Calculated results with some random noise added

At the approximate HSE06 level, C substituting for Si next to Ge on the Si site in β-Si3N4 shows a fixed-charge binding energy (q = -2) of 0.01 eV.
According to approximate HSE06, a complex of a copper atom occupying a zinc site and a zinc atom at an interstitial site in wurtzite ZnO has a binding energy of the neutral pair of 2.71 eV.
According to approximate HSE06, Ga occupying one Al site next to C on the Al sublattice in alpha-Al2O3 (R-3c) (remark: C_Al–Ga_Al(-1) has rearranged away from the named sites) has a defect-pair binding energy for C_Al(-1) + Ga_Al(0) → C_Al–Ga_Al(-1) of 0.39 eV.
At the approximate HSE06 level, Te on the As sublattice adjacent to a single S atom replacing As in zinc-blende GaAs (remark: the host may rearrange around S_As–Te_As(0)) shows an energy lowering upon pairing, S_As(+1) + Te_As(+1) + 2 e⁻ → S_As–Te_As(0) of -0.16 eV.
According to approximate HSE06, F at an O site next to a Sc atom occupying a Zr site in monoclinic ZrO2 (P21/c) has a binding energy for all-neutral constituents of 5.14 eV.
At the approximate HSE06 level, Ge on Y's site next to a vacancy of Y in cubic Y2O3 (Ia-3) (remark: the host may rearrange around Ge_Y–v_Y(0)) shows a binding energy (positive if they attract) (between neutral defects) of 3.62 eV.
At the approximate HSE06 level, S on Si's site next to a vacancy of Si in diamond cubic Si shows an energy lowering upon pairing, S_Si(+1) + v_Si(0) → S_Si–v_Si(+1) of 2.64 eV.
According to approximate HSE06, the Al_Mg-Ga_Mg complex in rock-salt MgO has a fixed-charge binding energy for Al_Mg(+1) + Ga_Mg(+1) → Al_Mg–Ga_Mg(+2) of -0.25 eV.
According to approximate HSE06, the first-neighbour pair formed by Zr on the In sublattice and substitutional Zr on the In site in bixbyite In2O3 has a neutral complex dissociation energy of 0.21 eV.
According to approximate HSE06, the Si_Hf-Si_Hf pair in ferroelectric orthorhombic HfO2 has an equilibrium binding energy at mid-gap of 1.16 eV.
At the approximate HSE06 level, an O atom occupying a C site next to a Sc atom occupying a Si site in 4H-SiC shows a binding energy (positive if they attract) (O_C(+2) + Sc_Si(-1) → O_C–Sc_Si(+1)) of 2.82 eV.
At the approximate HSE06 level, a complex of F at an O site and F on the O site in α-quartz SiO2 shows a Fermi-level-dependent binding energy at the conduction band's bottom of -0.97 eV.
At the approximate HSE06 level, Nb on W's site next to O on Se's site in 2H-WSe2 (P63/mmc) shows a reaction energy gain for Nb_W(-1) + O_Se(0) → Nb_W–O_Se(-1) of 0.56 eV.
According to approximate HSE06, niobium replacing a tin atom paired with the tin vacancy in rutile SnO2 (P42/mnm) (remark: Nb_Sn–v_Sn(+1) can rearrange into a lower defect; the host may rearrange around Nb_Sn–v_Sn(+1); Nb_Sn–v_Sn can rearrange into a lower defect; v_Sn(0) can rearrange into a lower defect; the host may rearrange around v_Sn(0); v_Sn can rearrange into a lower defect) has a binding energy at E_F = the valence band's top of 1.45 eV.
According to approximate HSE06, one W atom in place of a host Hf atom adjacent to the F_O substitutional defect in Hf0.5Zr0.5O2 in hafnia's polar orthorhombic form, with Hf and Zr in alternate (001) planes has a binding energy (positive if they attract) (F_O(+1) + W_Hf(0) → F_O–W_Hf(+1)) of -0.32 eV.
At the approximate HSE06 level, an empty Mo lattice site directly beside one Re atom in place of a host Mo atom in 2H-MoS2 (remark: the donor level of Re_Mo is probably too deep) shows an equilibrium binding energy at mid-gap of 0.84 eV.
At the approximate HSE06 level, the 1NN complex of Sb occupying one Si site with a single Ge vacancy in zinc-blende SiGe (F-43m) (an ordered alloy) (remark: Sb_Si–v_Ge(0) can rearrange into a lower defect; Sb_Si–v_Ge can rearrange into a lower defect; v_Ge(0) can rearrange into a lower defect) shows a binding energy of the neutral pair of 1.85 eV.
At the approximate HSE06 level, the Ge_Al-Zn_Al complex in wurtzite AlN shows a neutral-state association energy of 4.46 eV.
At the approximate HSE06 level, a complex of substitutional Te on the As sublattice and a H_i interstitial in In0.5Ga0.5As, with In and Ga in alternate (001) planes (the real alloy is mostly random) shows a binding energy of the +2 complex of -0.28 eV.
At the approximate HSE06 level, one Zn atom in place of a host Ga atom immediately neighbouring N on the O sublattice in β-Ga2O3 shows a binding energy associated with N_O(+2) + Zn_Ga(0) → N_O–Zn_Ga(+2) of 1.77 eV.
According to approximate HSE06, the N_i defect paired with a single B atom replacing Ga at nearest-neighbour distance in wurtzite GaN (P63mc) has an energy lowering upon pairing, B_Ga(0) + N_i(0) → B_Ga–N_i(0) of 1.79 eV.
At the approximate HSE06 level, the As_Te-V_Te pair in zinc-blende CdTe (F-43m) (remark: the host may rearrange around As_Te–v_Te(-1)) shows a binding energy (positive if they attract) (As_Te(-1) + v_Te(0) → As_Te–v_Te(-1)) of 0.11 eV.
According to approximate HSE06, a complex of sulfur in place of one carbon atom and sulfur substituting for carbon in diamond (C) (remark: S_C–S_C(+3) may not be converged) has a binding energy (Fermi level at the valence band's top) of -4.31 eV.
According to approximate HSE06, a complex of zinc substituting for copper and a copper vacancy in cuprite (Cu2O) (remark: the host may rearrange around v_Cu(0)) has a neutral complex dissociation energy of 2.43 eV.